Estimated by a model fitted to DFT

| Crystal | Method | Separation work [J/m²] |
|---|---|---|
| P4/mmm TiAlN2(001) [rock salt (100)] on P-6m2 WC(10-11) | ML-r2SCAN+rVV10 | 3.41 |